Estimates, from a fitted model

# ML-estimated bulk modulus [GPa]; ML-estimated room-temperature thermal conductivity [W/(m K)]; ML-estimated Debye temperature θ_D [K]; ML-estimated hardness [GPa]
Se4 Sm1 V1 [I41/amd]: 51, 1.55, 200, 2.2
Sc0.1Zr0.9F3.3: 48.3, 2.42, 353, 5.2
Ca1 Sc2: 38.1, 26.8, 299, 1.0
O3 Rb2 Ti1: 47.4, 1.51, 282, 3.1
As3 Cu3 S12 Tb1: 30.3, 1.22, 245, 1.8
Li2S2O7: 28.3, 1.93, 399, 2.1
Co6 Sn5: 139, 5.9, 351, 7.3
Pt0.13Re0.87 [P63/mmc]: 361, 38.1, 404, 7.9
C1 Ti3 [Pnma]: 144, 13.2, 507, 9
Ca2RhPdO6: 158, 4.06, 471, 9
Ce2.4La0.6InCl0.87: 47.2, 2.25, 180, 1.9
Cd2S4Si0.92Sn0.08 [Fddd]: 47.0, 1.39, 248, 2.4
Br2 Hf2 O1: 46.6, 2.78, 200, 4.7
Fe2 Hg1 O4: 150, 4.39, 338, 5.4
Co0.51Pd0.49: 185, 98, 359, 1.8
K1.29Na0.71MgTi2O6: 81, 2.11, 489, 6.2
As1 Rh1 Y1: 122, 7.0, 286, 6.1
Mn3Au9.9Rh1.1: 145, 34.9, 202, 2.1
CaTi1.06Si0.94O5: 124, 3.69, 613, 6.6
Au5 Si3: 131, 30.3, 203, 3.6
Bi2As3Se9: 29.9, 0.68, 170, 0.9
Ba3MoNb0.95Ta0.05O8.5: 69, 1.10, 323, 4.5
F7 Hf1 Rb1 Sr1 [Cmcm]: 41.9, 1.14, 270, 2.4
Ca1 Fe1 Ge2 O6: 108, 3.68, 447, 6.4
Ni1 S2 Sn1: 54, 2.15, 277, 1.9
H1 O2 V1: 131, 8.2, 592, 10
TiAg3Se4 [P-43m]: 27.0, 0.79, 153, 1.3
Ag4 K2 O24 P12 Pt3: 37.7, 1.83, 276, 4.3
SrNiSi2O6: 108, 3.78, 554, 8
O6 Sc5 W1: 181, 5.1, 560, 12
Eu1 O3 Y1: 146, 4.54, 421, 9
In1 Sb2 Te4: 35.1, 0.61, 163, 0.63